Output of a DFT surrogate for real and hypothetical materials (not simulated directly).

ML-r²SCAN predicts that monoclinic Zr₁₂NbSi₆Sn₂ [No. 12] has an absorption cross section per unit volume of a small sphere in water from 400 to 700 nm of 13.9 μm²/μm³. ML-r²SCAN predicts that monoclinic Ga₂Zn₇Fe₂ [No. 12] has an absorption cross section per unit volume of a small sphere in water from 400 to 700 nm of 9.8 μm²/μm³.